Approximate values from a learned model for possibly hypothetical materials

Compound; Symmetry; Method; Result
hexagonal Zr2NiAs2; P63/mmc; ML-DFT-r2SCAN; bare plasma frequency ω_pl 2.18 eV
ScTiCuGa3; P-3m1; ML-r2SCAN, from the Fermi surface; mean plasma frequency 2.96 eV